- GaTaScZr2SbO11 (No. 1): ML-r2SCAN meta-GGA B_0 155 GPa
- Cs2GaP (P-62m): ML-r2SCAN meta-GGA B_0 14 GPa
- Pd4Al3Mg3Er2 (No. 191): ML-r2SCAN meta-GGA B_0 98 GPa
- FeMgGd2O6 (No. 12): ML-r2SCAN meta-GGA B_0 161 GPa
- V2Ca2Sr5F20 (No. 157): ML-r²SCAN+U+rVV10 B_0 76 GPa
- Ru2Fe2Na2O9 (No. 2): ML-r2SCAN meta-GGA B_0 94 GPa
- Sr2AgAu (Amm2): ML-r2SCAN meta-GGA B_0 36 GPa
- ScGdSbBr2 (No. 10): ML-r²SCAN+rVV10 B_0 26 GPa
- N14H20O6 (P-1): ML-r²SCAN+rVV10 B_0 22 GPa
- Ag8SnGeAu10 (No. 123): ML-r2SCAN meta-GGA B_0 119 GPa
- AgZn3Ga12 (C2/m): ML-r2SCAN meta-GGA B_0 62 GPa
- Ba2CPdGe (No. 129): ML-r2SCAN meta-GGA B_0 41 GPa
- Au3Zn10Al2Sm2Ca2 (No. 189): ML-r2SCAN meta-GGA B_0 80 GPa
- Zn3As4O6F6 (No. 217): ML-r2SCAN meta-GGA B_0 56 GPa
- PdBiSnCuLiBa (No. 225): ML-r2SCAN meta-GGA B_0 58 GPa
- RaLaAgS3 (C2): ML-r²SCAN+rVV10 B_0 53 GPa